Estimates for ideal, clean interfaces

{"compound": "cubic YAg(100)/orthorhombic Cd2GeAs4(001)", "method": "ML-estimated r2SCAN+rVV10", "remark": "this method failed a lab check: work of separation", "ideal work of separation (W_sep) [J m⁻²]": 2.81}
{"compound": "cubic YIr2(110)/cubic CdSe(110)", "method": "ML-estimated r2SCAN+rVV10", "remark": "this method failed a lab check: work of separation", "ideal work of separation (W_sep) [J m⁻²]": 2}
{"compound": "cubic Cu(100)/orthorhombic V6Si5(011)", "method": "ML-estimated r2SCAN+rVV10", "ideal work of separation (W_sep) [J m⁻²]": 3.02}
{"compound": "cubic Al(100)/hexagonal Ru(10-10)", "method": "ML-estimated r2SCAN+rVV10", "ideal work of separation (W_sep) [J m⁻²]": 4.74}
{"compound": "hexagonal NbSi2(0001)/cubic VRh3(111)", "method": "ML-estimated r2SCAN+rVV10", "ideal work of separation (W_sep) [J m⁻²]": 5.04}
{"compound": "Cmmm Ta5B6(010) on Cmcm Hf3AlN(001)", "method": "ML-estimated r2SCAN+rVV10", "ideal work of separation (W_sep) [J m⁻²]": 4.5}
{"compound": "cubic Ir(110)/rhombohedral LaCuO3(11-20)", "method": "ML-estimated r2SCAN+rVV10", "ideal work of separation (W_sep) [J m⁻²]": 3.18}
{"compound": "Pm-3m FeCo(110) on Amm2 BaTiO3(010)", "method": "ML-estimated r2SCAN+rVV10", "remark": "this method failed a lab check: work of separation", "ideal work of separation (W_sep) [J m⁻²]": 1.48}
{"compound": "cubic LuIr2(111)/hexagonal Be(10-11)", "method": "ML-estimated r2SCAN+rVV10", "ideal work of separation (W_sep) [J m⁻²]": 4.4}
{"compound": "cubic VTc(111)/cubic Nb3Sn(111)", "method": "ML-estimated r2SCAN+rVV10", "ideal work of separation (W_sep) [J m⁻²]": 5.59}
{"compound": "tetragonal FePt(001)/cubic Co2MnAl(111)", "method": "ML-estimated r2SCAN+rVV10", "ideal work of separation (W_sep) [J m⁻²]": 5.42}
{"compound": "Pb(001) on a Sr-ended orthorhombic perovskite-type SrZrO3(010) substrate", "method": "ML-estimated r2SCAN+rVV10", "remark": "this method failed a lab check: a work of adhesion's change between two substrates", "separation work [J m⁻²]": 0.62}
{"compound": "rhombohedral SrSn2As2(0001)/cubic GaP(110)", "method": "ML-estimated r2SCAN+rVV10", "remark": "this method failed a lab check: work of separation", "ideal work of separation (W_sep) [J m⁻²]": 0.51}
{"compound": "tetragonal MoO2(001)/hexagonal Ru(0001)", "method": "ML-estimated r2SCAN+rVV10", "ideal work of separation (W_sep) [J m⁻²]": 2.16}
{"compound": "Fd-3m C(100) on I-42d CuGaS2(110)", "method": "ML-estimated r2SCAN+rVV10", "ideal work of separation (W_sep) [J m⁻²]": 3.21}
{"compound": "rhombohedral PdCoO2(0001)/orthorhombic YGe(010)", "method": "ML-estimated r2SCAN+rVV10", "ideal work of separation (W_sep) [J m⁻²]": 4.77}
{"compound": "TaN(10-11) [P-62m]/rhombohedral LaAlO3(01-12)", "method": "ML-estimated r2SCAN+rVV10", "remark": "this method failed a lab check: work of separation", "ideal work of separation (W_sep) [J m⁻²]": 2.33}
{"compound": "cubic PrH2(111)/hexagonal Zr(10-11)", "method": "ML-estimated r2SCAN+rVV10", "ideal work of separation (W_sep) [J m⁻²]": 2.06}
{"compound": "cubic V3Ge(100)/cubic SrTl(111)", "method": "ML-estimated r2SCAN+rVV10", "ideal work of separation (W_sep) [J m⁻²]": 2.02}
{"compound": "tetragonal NbAs(001)/monoclinic InTaO4(11-1)", "method": "ML-estimated r2SCAN+rVV10", "remark": "this method failed a lab check: work of separation", "ideal work of separation (W_sep) [J m⁻²]": 2.82}
{"compound": "tetragonal W5Si3(100)/orthorhombic Ni2Ge(001)", "method": "ML-estimated r2SCAN+rVV10", "ideal work of separation (W_sep) [J m⁻²]": 3.62}
{"compound": "P63/mcm Hf5Al3N(10-10) on I4/mcm Nb5Si3(110)", "method": "ML-estimated r2SCAN+rVV10", "ideal work of separation (W_sep) [J m⁻²]": 3.66}
{"compound": "Ir(001) on a B-ended aluminium diboride-type MgB2(10−14) substrate", "method": "ML-estimated r2SCAN+rVV10", "remark": "this method has passed no lab check, and failed one on pairs that react", "separation work [J m⁻²]": 4.21}
{"compound": "orthorhombic ZrSi(010)/orthorhombic GeAsSe(001)", "method": "ML-estimated r2SCAN+rVV10", "remark": "this method failed a lab check: work of separation", "ideal work of separation (W_sep) [J m⁻²]": 0.77}